Neural-network predictions for possibly hypothetical materials (not simulated directly):

crystal; symmetry; functional; estimated E_gap [eV]
Rb2Mn2US6; C2/m; ML-HSE06; 1.2
Zn3TeO4F4; P2/m; ML-HSE06; 3.1
C24H24FeBr2O8; P-1; ML-HSE06; 3.3
Nb3InO9; C2/c, No. 15; ML-GW (G0W0 from HSE06); 6.4
MoY2O6; C2/c, No. 15; ML-HSE06; 3.4
La4SrO2N3; R-3m, No. 166; ML-HSE06; 0.0
In3GaNi8Bi16; Cmcm; ML-HSE06 with spin-orbit coupling; 0.0
Co4Cu3AgO12; Im-3, No. 204; ML-HSE06; 0.0
MgCoNb2O7; C2; ML-GW (G0W0 from r2SCAN); 2.9
VNaTeO5; P21/c, No. 14; ML-HSE06; 4.3
Ra4RhI4; C2/m; ML-HSE06; 0.1
Fe2MnRbCl8; C2/m, No. 12; ML-HSE06; 0.5
SnNaCsTeSe2; C2/m, No. 12; ML-HSE06; 2.1
Ga3Bi2La3O12; Ia-3d, No. 230; ML-HSE06; 3.5
ordered ZnSiAs0.5P1.5; C2, No. 5; an ML model of an optimally tuned hybrid with spin-orbit coupling; 2.0
Ga8ScLa7O24; Pm-3m, No. 221; ML-HSE06; 5.0